Estimated by a model fitted to DFT

Pm-3m HoMg(100) on I4/mmm Na2HgO2(001) | estimated r2SCAN+rVV10 (remark: this method failed a lab check: work of separation) | interfacial work of separation 2.48 J/m²
NbSe2(0001) [P63/mmc] covered by TaSi2(0001) [P6422] | estimated r2SCAN+rVV10 | interfacial work of separation 1.39 J/m²